ML estimates for materials that may not exist (not calculations)

With ML-r²SCAN, we obtain for a (103)-oriented Am₂V₆Cr₃Te₁₂S₄ surface (C2/m) an electron work function of 4.98 eV.